Mg8Ir2In (Cm, #8) / ML-DFT-r2SCAN / heat of formation with spin-orbit effects included: -0.2 eV atom⁻¹
Cu3HfO5 (P1, #1) / ML-DFT-r2SCAN / maximum on-site magnetic moment: 0.6 μ_B